{"formula": "ZnWO₃", "sg": "C222", "xc": "ML-r²SCAN", "K0 [GPa]": 189}
{"formula": "ordered ZnSe₀.₅Te₀.₅", "sg": "P-3", "xc": "ML-r2SCAN+rVV10", "K0 [GPa]": 52}
{"formula": "Zr10Al2Zn2Ir", "sg": "Pmmm", "xc": "ML-r²SCAN", "K0 [GPa]": 111}
{"formula": "HfLa2Ge", "sg": "P-3m1", "xc": "ML-GGA-PBEsol", "K0 [GPa]": 58}
{"formula": "Rb₂MgGeTe₄", "sg": "I-42m", "xc": "ML-r²SCAN", "K0 [GPa]": 17.7}
{"formula": "Tl₂BeCl₄", "sg": "P2₁/m", "xc": "ML-r2SCAN+rVV10", "K0 [GPa]": 19.9}
{"formula": "CsGe₃Sb₃", "sg": "Pnma", "xc": "ML-r2SCAN+rVV10", "K0 [GPa]": 22.9}
{"formula": "TaBi₄TeSe₂", "sg": "P2/m", "xc": "ML-r2SCAN+rVV10", "K0 [GPa]": 42.8}
{"formula": "Rh₂AuZn₉", "sg": "P4/mmm", "xc": "ML-r²SCAN", "K0 [GPa]": 140}
{"formula": "Ba₂BiGeN", "sg": "P2₁/m", "xc": "ML-r2SCAN+rVV10", "K0 [GPa]": 35.7}
{"formula": "MgBeAl₂Ge₂N₆", "sg": "P-1", "xc": "ML-r²SCAN", "K0 [GPa]": 185}
{"formula": "MnBeFeCuS₄", "sg": "I-42m", "xc": "ML-r²SCAN", "K0 [GPa]": 80}